# Values estimated by a neural network for possibly hypothetical materials

Crystal; Theory; Interfacial energy σ [J m⁻²]
SrGe on top of GaN(0001); ML-DFT-r2SCAN; 1.3
RhSi on top of 4H-SiC(000-1); ML-DFT-r2SCAN; 1.8
FeB4 on 3C-SiC(110); ML-DFT-r2SCAN; 2.5
LaPt5 on diamond(111); ML-DFT-r2SCAN; 3.7
Be5Au on top of CdS(0001); ML-DFT-r2SCAN; -0.2
LaRh3 on top of InAlAs2(110); ML-DFT-r2SCAN; -0.3
AuAl2 on top of InP(110); ML-DFT-r2SCAN; 0.8
ZrPt3 on top of Ga2AsSb(110); ML-DFT-r2SCAN; 0.7
PdSi on top of In2AsP(110); ML-DFT-r2SCAN; 0.6
Sc3Si5 on top of diamond(111); ML-DFT-r2SCAN; 2.7
Zr2Cu on top of InGaAs2(001); ML-DFT-r2SCAN; -0.9
Zr2Ni on top of AlGaN2(0001); ML-DFT-r2SCAN; -1.3
NbRh on top of AlN(0001); ML-DFT-r2SCAN; 1.9
AuGa2 on top of Si(111), with Ir segregated at the interface; ML-DFT-r2SCAN; 0.1
WC on CdTe(110); ML-DFT-r2SCAN; 2.6
YPd3 on top of ZnS(001); ML-DFT-r2SCAN; 0.0
Pd2B on top of Ge(001); ML-DFT-r2SCAN; 0.3
Er3Si5 on top of H-terminated diamond(110); ML-DFT-r2SCAN; 0.3
Sr on top of CdSe(10-10); ML-DFT-r2SCAN; -4.2
Mg on top of AlN(000-1); ML-DFT-r2SCAN; 1.3
ZrGe2 on top of Ge(001); ML-DFT-r2SCAN; 1.0
FeGe on top of Cd2SeTe(001); ML-DFT-r2SCAN; 1.4
ScRu on top of 6H-SiC(0001); ML-DFT-r2SCAN; 1.1
ErGa2 on top of H-terminated diamond(111); ML-DFT-r2SCAN; 0.2
PtGe2 on top of SiGe(001); ML-DFT-r2SCAN; 0.7
TaRu on top of ZnTe(001); ML-DFT-r2SCAN; 0.8
YPt3 on top of In2AsP(001); ML-DFT-r2SCAN; 0.2
FeGe on top of 6H-SiC(0001); ML-DFT-r2SCAN; 2.2
VN on top of InAs(110); ML-DFT-r2SCAN; 1.0
YH2 on top of AlGaAs2(001); ML-DFT-r2SCAN; -0.4
Nb3Ir on top of CdSe(0001); ML-DFT-r2SCAN; 0.7
Ti5Ge3 on top of β-Ga2O3(010); ML-DFT-r2SCAN; -0.6